Predictions of a model fitted to DFT for known or invented materials (not simulated directly):

## junction between La₀.₅Y₀.₅Al₀.₅Sc₀.₅O₃ and BaZrO₃ on a (001) Ba₀.₅Pb₀.₅SnO₃ substrate
an ML model of a dielectric-dependent hybrid+SOC results
remark: this method failed a lab check
electron barrier from the first layer into the second: -1.3 eV

## junction between KTa₀.₂₅Nb₀.₇₅O₃ and AgNb₀.₂₅Sb₀.₇₅O₃ on a (001) SrHfO₃ substrate
an ML model of a dielectric-dependent hybrid+SOC results
remark: this method failed a lab check
electron barrier from the first layer into the second: -0.6 eV

## LaAl0.25Y0.75O3/Ba0.5Pb0.5Sn0.5Ti0.5O3 on BaTiO3(001)
an ML model of a dielectric-dependent hybrid+SOC results
remark: this method failed a lab check
electron barrier from the first layer into the second: -2.3 eV

## junction between NaTaO₃ and KTa₀.₅Nb₀.₅O₃ on a (001) La₀.₅Bi₀.₅InO₃ substrate
an ML model of a dielectric-dependent hybrid+SOC results
remark: this method failed a lab check
electron barrier from the first layer into the second: -0.7 eV

## junction between PbSnO₃ and KTaO₃ on a (001) CaZr₀.₅Ge₀.₅O₃ substrate
an ML model of a dielectric-dependent hybrid+SOC results
remark: this method failed a lab check
electron barrier from the first layer into the second: -0.1 eV

## junction between PbHfO₃ and NaNbO₃ on a (001) KTaO₃ substrate
an ML model of a dielectric-dependent hybrid+SOC results
remark: this method failed a lab check
electron barrier from the first layer into the second: -0.6 eV

## PbGeO3/PbHfO3 on K0.5Na0.5NbO3(001)
an ML model of a dielectric-dependent hybrid+SOC results
remark: this method failed a lab check
electron barrier from the first layer into the second: 2.1 eV

## junction between K₀.₅Ag₀.₅NbO₃ and BiAl₀.₂₅Sc₀.₇₅O₃ on a (001) PbTiO₃ substrate
an ML model of a dielectric-dependent hybrid+SOC results
remark: this method failed a lab check
electron barrier from the first layer into the second: 1.3 eV

## junction between YInO₃ and NaNbO₃ on a (001) SrTiO₃ substrate
an ML model of a dielectric-dependent hybrid+SOC results
remark: this method failed a lab check
electron barrier from the first layer into the second: -1.8 eV

## SrZr0.5Ti0.5O3/Ba0.5Ca0.5SnO3 on SrTiO3(001)
an ML model of a dielectric-dependent hybrid+SOC results
remark: this method failed a lab check
electron barrier from the first layer into the second: -0.8 eV

## junction between β-Al₁.₅In₀.₂₅Ga₀.₂₅O₃ and β-AlGaO₃ on a (2̄01) β-Ga₂O₃ substrate
an ML model of a dielectric-dependent hybrid+SOC results
remark: this method failed a lab check
electron barrier from the first layer into the second: -0.2 eV

## junction between β-Al₀.₇₅Ga₁.₂₅O₃ and β-Al₀.₇₅In₀.₂₅GaO₃ on a (001) β-Al₀.₂₅In₀.₂₅Ga₁.₅O₃ substrate
an ML model of a dielectric-dependent hybrid+SOC results
remark: this method failed a lab check
electron barrier from the first layer into the second: -0.2 eV

## junction between La₀.₅Y₀.₅Al₀.₅Ga₀.₅O₃ and BiGa₀.₂₅Sc₀.₇₅O₃ on a (001) K₀.₅Ag₀.₅SbO₃ substrate
an ML model of a dielectric-dependent hybrid+SOC results
remark: this method failed a lab check
electron barrier from the first layer into the second: -2.0 eV

## junction between β-AlIn₀.₂₅Ga₀.₇₅O₃ and β-Al₁.₂₅In₀.₂₅Ga₀.₅O₃ on a (010) β-Al₀.₅In₀.₅GaO₃ substrate
an ML model of a dielectric-dependent hybrid+SOC results
remark: this method failed a lab check
electron barrier from the first layer into the second: 0.1 eV

## junction between LaAl₀.₇₅Sc₀.₂₅O₃ and PbTiO₃ on a (001) SrTiO₃ substrate
an ML model of a dielectric-dependent hybrid+SOC results
remark: this method failed a lab check
electron barrier from the first layer into the second: -2.6 eV

## junction between KTaO₃ and SrHfO₃ on a (001) SrTiO₃ substrate
an ML model of a dielectric-dependent hybrid+SOC results
remark: this method failed a lab check
electron barrier from the first layer into the second: 2.4 eV

## junction between PbTiO₃ and Ba₀.₅Sr₀.₅TiO₃ on a (001) NaTaO₃ substrate
an ML model of a dielectric-dependent hybrid+SOC results
remark: this method failed a lab check
electron barrier from the first layer into the second: 0.0 eV

## BiAl0.25Lu0.75O3/LaAl0.25Sc0.75O3 on AgNbO3(001)
an ML model of a dielectric-dependent hybrid+SOC results
remark: this method failed a lab check
electron barrier from the first layer into the second: 1.9 eV

## junction between β-Al₁.₂₅In₀.₂₅Ga₀.₅O₃ and β-Al₁.₂₅Ga₀.₇₅O₃ on a (2̄01) β-Al₁.₂₅In₀.₂₅Ga₀.₅O₃ substrate
an ML model of a dielectric-dependent hybrid+SOC results
remark: this method failed a lab check
electron barrier from the first layer into the second: 0.3 eV

## junction between LaScO₃ and Sr₀.₅Pb₀.₅TiO₃ on a (001) La₀.₅Bi₀.₅In₀.₅Y₀.₅O₃ substrate
an ML model of a dielectric-dependent hybrid+SOC results
remark: this method failed a lab check
electron barrier from the first layer into the second: -2.6 eV

## junction between Sr₀.₅Pb₀.₅Ti₀.₇₅Ge₀.₂₅O₃ and NaNbO₃ on a (001) K₀.₅Na₀.₅Ta₀.₂₅Nb₀.₇₅O₃ substrate
an ML model of a dielectric-dependent hybrid+SOC results
remark: this method failed a lab check
electron barrier from the first layer into the second: -0.4 eV

## junction between KTaO₃ and PbHfO₃ on a (001) Ba₀.₅Sr₀.₅Hf₀.₇₅Ti₀.₂₅O₃ substrate
an ML model of a dielectric-dependent hybrid+SOC results
remark: this method failed a lab check
electron barrier from the first layer into the second: 0.5 eV

## junction between BiAl₀.₅Sc₀.₅O₃ and Ba₀.₅Ca₀.₅Hf₀.₂₅Ti₀.₇₅O₃ on a (001) SrSn₀.₇₅Ti₀.₂₅O₃ substrate
an ML model of a dielectric-dependent hybrid+SOC results
remark: this method failed a lab check
electron barrier from the first layer into the second: -0.4 eV

## junction between Ba₀.₅Sr₀.₅ZrO₃ and K₀.₅Na₀.₅TaO₃ on a (001) Ba₀.₅Pb₀.₅TiO₃ substrate
an ML model of a dielectric-dependent hybrid+SOC results
remark: this method failed a lab check
electron barrier from the first layer into the second: -1.4 eV

## junction between NaSbO₃ and SrZr₀.₅Sn₀.₅O₃ on a (001) KTaO₃ substrate
an ML model of a dielectric-dependent hybrid+SOC results
remark: this method failed a lab check
electron barrier from the first layer into the second: 3.9 eV

## junction between LaAl₀.₂₅Ga₀.₇₅O₃ and KNb₀.₅Sb₀.₅O₃ on a (001) LaAlO₃ substrate
an ML model of a dielectric-dependent hybrid+SOC results
remark: this method failed a lab check
electron barrier from the first layer into the second: -1.1 eV

## junction between β-Al₀.₇₅Ga₁.₂₅O₃ and β-Al₁.₅Ga₀.₅O₃ on a (2̄01) β-Al₀.₇₅In₀.₅Ga₀.₇₅O₃ substrate
an ML model of a dielectric-dependent hybrid+SOC results
remark: this method failed a lab check
electron barrier from the first layer into the second: 0.6 eV

## junction between β-Al₀.₇₅In₀.₂₅GaO₃ and β-Al₁.₂₅In₀.₂₅Ga₀.₅O₃ on a (2̄01) β-Al₀.₅Ga₁.₅O₃ substrate
an ML model of a dielectric-dependent hybrid+SOC results
remark: this method failed a lab check
electron barrier from the first layer into the second: 0.3 eV

## junction between La₀.₅Bi₀.₅LuO₃ and BaSnO₃ on a (001) K₀.₅Ag₀.₅Ta₀.₂₅Sb₀.₇₅O₃ substrate
an ML model of a dielectric-dependent hybrid+SOC results
remark: this method failed a lab check
electron barrier from the first layer into the second: -2.1 eV

## junction between LaAl₀.₇₅Ga₀.₂₅O₃ and LaAl₀.₅Sc₀.₅O₃ on a (001) SrSnO₃ substrate
an ML model of a dielectric-dependent hybrid+SOC results
remark: this method failed a lab check
electron barrier from the first layer into the second: 0.7 eV

## junction between β-Ga₂O₃ and β-AlIn₀.₂₅Ga₀.₇₅O₃ on a (2̄01) β-Al₁.₅Ga₀.₅O₃ substrate
an ML model of a dielectric-dependent hybrid+SOC results
remark: this method failed a lab check
electron barrier from the first layer into the second: 0.6 eV

## β-In0.5Ga1.5O3/β-Al1.5In0.5O3 on β-AlIn0.25Ga0.75O3(001)
an ML model of a dielectric-dependent hybrid+SOC results
remark: this method failed a lab check
electron barrier from the first layer into the second: 1.2 eV